Surrogate-model predictions

Calculations on the cubic TiRu (100)/cubic LaZn (110) interface with ML-r2SCAN+rVV10 yield a work of separation per unit area of 3.92 J m⁻².
With ML-r2SCAN+rVV10, we obtain for the TiO<sub>2</sub> (112) (I4<sub>1</sub>/amd)/orthorhombic Sr<sub>2</sub>Sn (001) interface a work of separation per unit area of 1.1 J m⁻².
With ML-r2SCAN+rVV10, we obtain for LaInO<sub>3</sub> (010) with an In (101) overlayer (remark: this method failed a lab check: a work of adhesion's change between two substrates) an interface separation energy of 1.96 J m⁻².
Calculations on the tetragonal TaMoN (001)/tetragonal Ti<sub>5</sub>Se<sub>4</sub> (110) interface with ML-r2SCAN+rVV10 yield a work of separation per unit area of 1.15 J m⁻².
With ML-r2SCAN+rVV10, we obtain for the B2 YAg (111)/rutile IrO<sub>2</sub> (100) interface a work of separation per unit area of 6.07 J m⁻².
Calculations on the bcc Na (100)/orthorhombic NbB (001) interface with ML-r2SCAN+rVV10 yield a work of separation per unit area of 1.26 J m⁻².
Calculations on the fcc Au (111)/hexagonal SrPd<sub>5</sub> (0001) interface with ML-r2SCAN+rVV10 yield a work of separation per unit area of 2.85 J m⁻².
With ML-r2SCAN+rVV10, we obtain for ZrSiO<sub>4</sub> (101) with a Ce (111) overlayer (remark: this method failed a lab check: a work of adhesion's change between two substrates) an interface separation energy of 2.06 J m⁻².
With ML-r2SCAN+rVV10, we obtain for the bcc Mo (110)/monoclinic LaNbO<sub>4</sub> (22-1) interface (remark: this method failed a lab check: work of separation) a work of separation per unit area of 1.61 J m⁻².
Calculations on Fm-3m Ag(100) on P63/mmc Pt2Si3(10-10) with ML-r2SCAN+rVV10 yield a work of separation per unit area of 2 J m⁻².
With ML-r2SCAN+rVV10, we obtain for the tetragonal Nb<sub>5</sub>Se<sub>4</sub> (100)/orthorhombic ZrGeTe<sub>4</sub> (010) interface (remark: this method failed a lab check: work of separation) a work of separation per unit area of 0.19 J m⁻².
With ML-r2SCAN+rVV10, we obtain for the face-centered cubic Ag (110)/monoclinic ScTaO<sub>4</sub> (010) interface (remark: this method failed a lab check: work of separation) a work of separation per unit area of 0.7 J m⁻².
With ML-r2SCAN+rVV10, we obtain for the tetragonal BaO<sub>2</sub> (110)/cubic Sc<sub>4</sub>C<sub>3</sub> (110) interface a work of separation per unit area of 2.01 J m⁻².
Calculations on the tetragonal NbTe<sub>4</sub> (110)/cubic ZnS (110) interface with ML-r2SCAN+rVV10 (remark: this method failed a lab check: work of separation) yield a work of separation per unit area of 0.24 J m⁻².
Calculations on the cubic Laves phase YPt<sub>2</sub> (111)/rhombohedral ZrCl<sub>2</sub> (0001) interface with ML-r2SCAN+rVV10 (remark: this method failed a lab check: work of separation) yield a work of separation per unit area of 0.7 J m⁻².
With ML-r2SCAN+rVV10, we obtain for the InSe (0001) (P-6m2)/rhombohedral KYS<sub>2</sub> (0001) interface a work of separation per unit area of 0.22 J m⁻².
Calculations on the hexagonal AlB<sub>2</sub> (0001)/trigonal Nd<sub>2</sub>O<sub>2</sub>Se (0001) interface with ML-r2SCAN+rVV10 (remark: this method failed a lab check: work of separation) yield a work of separation per unit area of 1.26 J m⁻².
Calculations on the cubic PdCu<sub>3</sub> (111)/rosiaite-type PbSb<sub>2</sub>O<sub>6</sub> (11-20) interface with ML-r2SCAN+rVV10 (remark: this method failed a lab check: work of separation) yield a work of separation per unit area of 1.58 J m⁻².
Calculations on the trigonal NiTe<sub>2</sub> (0001)/WC-type MoP (10-11) interface with ML-r2SCAN+rVV10 yield a work of separation per unit area of 1.7 J m⁻².
With ML-r2SCAN+rVV10, we obtain for the hexagonal PdTe (10-11)/orthorhombic ScSi (010) interface a work of separation per unit area of 2.49 J m⁻².
Calculations on Fddd TiSi2(001) on Pmmn CuTe(001) with ML-r2SCAN+rVV10 yield a work of separation per unit area of 0.88 J m⁻².
With ML-r2SCAN+rVV10, we obtain for the NaTl-type LiGa (100)/hexagonal Cd (10-11) interface a work of separation per unit area of 1.42 J m⁻².
With ML-r2SCAN+rVV10, we obtain for Pb₃O₄(100) (Pbam) deposited on Cs₂PtCl₆(110) (Fm3̄m) a work of separation per unit area of 0.33 J m⁻².
Calculations on P63/mmc Zr(10-11) on P42/mnm ZnF2(100) with ML-r2SCAN+rVV10 (remark: this method failed a lab check: work of separation) yield a work of separation per unit area of 3.24 J m⁻².